Approximate values: calculated results with some random noise added.

Approximate HSE06 predicts the metastable (3+/4+) CTL below the CBM for a defect pair of Ti incorporated on the Ga sublattice and S incorporated on the O sublattice (Ti_Ga–S_O) in beta-gallium oxide to be about 3.7 eV.
Applied to vacancy-mediated Sc diffusion on the Ga sublattice in gallium arsenide (triply negative), approximate r²SCAN gives the energy of the highest saddle point for an impurity jump as about 0.54 eV.
The approximate r²SCAN formation energy of a vacancy for Ga migration by the vacancy mechanism in Mo (Im-3m, bcc, on Mo's site, paired with a vacancy of Mo) is 3.23 eV.
As for monolayer BiOCl stacked on monolayer In2Se3-oct (remark: this method failed a lab check: barrier for holes), the barrier height for holes going from In2Se3-oct to BiOCl with approximate r2SCAN+rVV10 with HSE06 band edges comes out at 1.2 eV.
Density functional theory with approximate r²SCAN puts the (0/1+) CTL above the VBM for F on O's site next to a vacancy of Al in θ-Al2O3 (C2/m) at about 0.01 eV.
This section concerns Ge migration by the vacancy mechanism in Ir (Fm-3m, fcc, on Ir's site, paired with a vacancy of Ir), whose vacancy–solute binding energy (positive values indicate attraction) in approximate r²SCAN is 0.40 eV.
Property: ΔE (substituting for Ga in bulk In0.25Ga0.75As, relative to the main interface site); system: Cd_Ga or Cd_In at the In0.25Ga0.75As/GaAs(001) interface (1.56×10¹⁴ cm⁻²); approximate HSE06 value: about -0.1 eV.
